Rough figures, taken from calculations and perturbed at random

## sapphire (Al2O3), N at an O site paired with a vacant Al site
approximate HSE06 results
remark: N_O–v_Al(+1) can rearrange into a lower defect; N_O–v_Al can rearrange into a lower defect
+1/0 thermodynamic level below the CBM: 6.25 eV

## monoclinic HfO2, 1NN complex of Si substituting for Hf with one Sc atom in place of a host Hf atom
approximate HSE06 results
remark: some electrons of Sc_Hf–Si_Hf(-3) may be the host's own
E(-2/-3) − E_VBM: 5.05 eV

## HfZrO4 (Pc), O vacancy beside Sc on the Hf site, an ordered alloy
approximate HSE06 results
-1/-2 ionization level above the VBM: 5.2 eV

## monoclinic ZrO2, complex of a single N atom replacing O and Sc on the Zr sublattice at nearest-neighbour separation
approximate HSE06 results
remark: N_O–Sc_Zr(0) is lower with its parts further apart
neutral binding energy: 1.36 eV